Estimates for ideal, clean interfaces

According to estimated r²SCAN+rVV10, Ibam Ba2ZnBi2(010) on Fm-3m Cs2SnCl6(110) has an interface separation energy of 0.66 J/m².
According to estimated r²SCAN+rVV10, a film of cubic cobalt(100) on monoclinic zinc pyrovanadate (021) (remark: this method failed a lab check: work of separation) has an interface separation energy of 1.27 J/m².
At the estimated r²SCAN+rVV10 level, Pm-3m ScAl3(100) on Cmce Ga(111) shows an interface separation energy of 2.01 J/m².
At the estimated r²SCAN+rVV10 level, a film of rhombohedral Sb2Te2Se(0001) on monoclinic zirconium trisulfide (001) shows an interface separation energy of 0.3 J/m².
According to estimated r²SCAN+rVV10, a film of tetragonal zirconium trialuminide (001) on cubic yttrium sesquicarbide (100) has an interface separation energy of 2.34 J/m².
According to estimated r²SCAN+rVV10, a film of tetragonal indium(101) on cubic silver(100) has an interface separation energy of 1.69 J/m².
According to estimated r²SCAN+rVV10, Pnma BaBr2(101) on P63mc AlN(10-10) has an interface separation energy of 0.94 J/m².
According to estimated r²SCAN+rVV10, a film of cubic cadmium fluoride (110) on monoclinic alumina(100) has an interface separation energy of 1.23 J/m².